Estimates from a network trained on simulations for real and hypothetical materials (not calculations).

Calculations on F-doped Ag at 600 K with ML-DFT-r2SCAN yield a ΔG_seg at grain boundaries of -0.61 eV.

Calculations on S-doped Ti at 900 K with ML-DFT-r2SCAN yield a ΔG_seg at grain boundaries of -0.47 eV.

With ML-DFT-r2SCAN, we obtain for Au-doped Pt at 750 K a ΔG_seg at grain boundaries of -0.15 eV.

Calculations on Si-doped Co at 850 K with ML-DFT-r2SCAN yield a ΔG_seg at grain boundaries of -0.28 eV.

With ML-DFT-r2SCAN, we obtain for Be-doped Cu at 500 K a ΔG_seg at grain boundaries of -0.41 eV.

With ML-DFT-r2SCAN, we obtain for Ir in Ru at 450 K a ΔG_seg at grain boundaries of -0.17 eV.

Calculations on Co-doped Mo at 400 K with ML-DFT-r2SCAN yield a ΔG_seg at grain boundaries of -1.09 eV.

With ML-DFT-r2SCAN, we obtain for As-doped Mo at 550 K a ΔG_seg at grain boundaries of -1.25 eV.